Machine-learning estimates, not calculations

Task: estimate the ML-predicted HSE06 result for Ga on Ge's site next to interstitial Ni in α-quartz GeO2 (P3121).
Answer: pair binding energy (positive means attraction) for Ga_Ge[-] + Ni_i[+] -> (Ga_Ge-Ni_i)[0] 1.23 eV

Q: What does ML-estimated HSE06 give for Re on Si's site next to interstitial Li in β-Si3N4 (P63/m)?
A: The pair binding energy (positive means attraction) for Re_Si[2-] + Li_i[+] -> (Re_Si-Li_i)[-] is 2.22 eV.

Q: What does ML-HSE06 give for Sc substituting for Hf complexed with Ta substituting for Hf in monoclinic HfO2?
A: The pair binding energy (positive means attraction) for neutral pair from neutral constituents is 4.29 eV.

Q: What does surrogate HSE06 give for Ge substituting for La complexed with W substituting for La in hexagonal La2O3 (P-3m1)?
A: The pair binding energy (positive means attraction) for Ge_La[-] + W_La[-] -> (Ge_La-W_La)[2-] is 0.97 eV.

Task: estimate the ML-predicted HSE06 result for a substitutional Ni impurity complexed with interstitial H in Si.
Answer: pair binding energy (positive means attraction) for Ni_Si[0] + H_i[+] -> (Ni_Si-H_i)[+] 1.13 eV

Q: What does ML-predicted HSE06 give for Hf substituting for Cd complexed with Sr substituting for Cd in CdTe?
A: The pair binding energy (positive means attraction) for E_F at the CBM is 0.07 eV.

Q: What does surrogate HSE06 give for C substituting for In complexed with an In-site vacancy in c-In2O3 (remark: shallow levels aren't counted)?
A: The trap level E_t − E_v (0/+) is 1.83 eV.

Q: What does ML-predicted HSE06 give for As substituting for Sn complexed with Si substituting for Sn in rutile SnO2 (P42/mnm)?
A: The pair binding energy (positive means attraction) for As_Sn[+] + Si_Sn[0] -> (As_Sn-Si_Sn)[+] is 0.21 eV.

Task: estimate the ML-predicted HSE06 result for I on P's site next to Ta on Ga's site in zinc-blende GaP (F-43m) (remark: shallow levels aren't counted).
Answer: trap level E_t − E_v (+/2+) 1.47 eV

Q: What does surrogate HSE06 give for C substituting for O complexed with In substituting for Al in corundum (Al2O3) (remark: shallow levels aren't counted)?
A: The trap level E_t − E_v (-/0) is 3.66 eV.

Q: What does ML-r2SCAN give for Al hopping between interstitial positions in ZnTe (q=0)?
A: The migration barrier is 1.06 eV.

Task: estimate the ML-estimated HSE06 result for F substituting for O complexed with Ti substituting for Zn in ZnO.
Answer: pair binding energy (positive means attraction) for F_O[+] + Ti_Zn[+] -> (F_O-Ti_Zn)[2+] -0.71 eV

Task: estimate the surrogate r2SCAN result for migration of the Se_O–V_O pair in zircon-type ZrSiO4 (I41/amd) (q=0).
Answer: migration barrier 4.12 eV

Q: What does estimated HSE06 give for Ba substituting for Sc complexed with W substituting for Sc in cubic Sc2O3?
A: The pair binding energy (positive means attraction) for Ba_Sc[-] + W_Sc[3+] -> (Ba_Sc-W_Sc)[2+] is 1.07 eV.

Q: What does surrogate r2SCAN give for In migration by the vacancy mechanism in TaN (P-6m2) (WC-type, on N's site, paired with a vacancy of N)?
A: The migration barrier is 4.68 eV.

Task: estimate the estimated HSE06 result for Ca substituting for Zr complexed with Mg substituting for Zr in monoclinic ZrO2 (P21/c).
Answer: pair binding energy (positive means attraction) for Ca_Zr[2-] + Mg_Zr[2-] -> (Ca_Zr-Mg_Zr)[4-] -0.58 eV

Q: What does estimated HSE06 give for As substituting for O complexed with antisite N on the O sublattice in sinoite (Si2N2O)?
A: The pair binding energy (positive means attraction) for As_O[0] + N_O[0] -> (As_O-N_O)[0] is 0.89 eV.

Q: What does ML-predicted HSE06 give for Ge substituting for Zr complexed with Li substituting for Zr in HfZrO4 (Pc) (alloy with ordered site occupancy)?
A: The pair binding energy (positive means attraction) for Ge_Zr[+] + Li_Zr[0] -> (Ge_Zr-Li_Zr)[+] is 0.76 eV.

Task: estimate the ML-estimated HSE06 result for interstitial H complexed with interstitial O in 2H-WS2.
Answer: pair binding energy (positive means attraction) for E_F at the VBM 0.61 eV

Q: What does ML-HSE06 give for Be substituting for Sr complexed with W substituting for Ti in tetragonal SrTiO3 (I4/mcm) (remark: shallow levels aren't counted)?
A: The trap depth E_c − E_t (+/2+) is 0.32 eV.

Task: estimate the ML-estimated HSE06 result for Ta hopping between interstitial positions in AlN (q=+3).
Answer: migration barrier 1.8 eV

Task: estimate the ML-HSE06 result for Se substituting for O complexed with Sn substituting for Si in alpha-quartz SiO2 (remark: shallow levels aren't counted).
Answer: trap level E_t − E_v (+/3+) 0.91 eV

Q: What does ML-estimated r2SCAN give for Ta migration by the interstitial mechanism in TiO2 (P42/mnm) (rutile, charge +5)?
A: The migration barrier is 1.33 eV.

Q: What does ML-HSE06 give for B substituting for Ge complexed with interstitial N in zinc blende SiGe (alloy with ordered site occupancy)?
A: The pair binding energy (positive means attraction) for B_Ge[-] + N_i[-] -> (B_Ge-N_i)[2-] is 0.08 eV.